# A fitted model's guesses

| Crystal | Symmetry | System | Theory | Remark | Result |
|---|---|---|---|---|---|
| orthorhombic YCuS2(100)/monoclinic Nb2O5(100) heterojunction | - | - | ML-r2SCAN+rVV10 with HSE06 band edges | - | barrier height for holes going from YCuS2 to Nb2O5 3.10 eV |
| film of hexagonal AuSn(10-11) on cubic CaO(100) | - | - | ML-r2SCAN+rVV10 with HSE06 band edges | this method failed a lab check | n-type Schottky barrier height 2.69 eV |
| glassy HfGeOx (Hf:Ge = 94:6) | - | - | ML-r2SCAN | a learned potential made the glass | zero-frequency dielectric constant 18.4 |
| ordered Ba0.25Sr0.75TiO3 | No. 107 | - | ML-r2SCANh | - | high-frequency relative permittivity 5.12 |
| PdTe (2L) | - | - | ML-r2SCAN+rVV10 | this method failed a lab check | energy per unit area required to separate the layers 0.761 J m-2 |
| a-Al0.8Si0.2N1.07/GaN heterojunction | - | - | ML-r2SCAN with hybrid band edges | a learned potential made the glass; this method failed a lab check | barrier height for electrons going from GaN to Al0.8Si0.2N1.07 1.28 eV |
| IrBr2 | No. 164 | - | ML-HSE06, on the structure from r2SCAN+rVV10 | - | electronic contribution to the relative permittivity at the HSE06 level 5.72 |
| CaScCCl (10-10) surface | No. 186 | - | ML-r2SCAN+rVV10 | - | surface energy σ 0.99 J m-2 |
| Sc4Co3Rh (310) surface | No. 229 | - | ML-r2SCAN | - | surface energy σ 2.04 J m-2 |
| Co2ThO4 | Fd-3m | - | ML-r2SCAN+U | without LO-TO splitting | highest-frequency Γ mode without LO–TO splitting 648 cm-1 |
| AgLaO2 | No. 9 | - | ML-r2SCAN | - | static k value 13.9 |
| cubic CdS(110) on a cubic Ge(111) substrate | - | - | ML-r2SCAN+rVV10 | this method failed a lab check | work per unit area to separate the interface into two free surfaces 1.23 J m-2 |
| HfFe5 | No. 216 | - | ML-r2SCAN | - | compression modulus 158 GPa |
| Y5CoN6 | No. 167 | single Co ↔ Y site swap, charge: 0 | ML-r2SCAN | - | energy cost of swapping two nearby atoms 3.42 eV |
| bilayer Te (group 64) | - | - | ML-r2SCAN+rVV10 | this method failed a lab check | energy per unit area required to separate the layers 0.352 J m-2 |
| Pb(CN)I | No. 122 | - | ML-r2SCAN | - | E_form -0.18 eV per atom |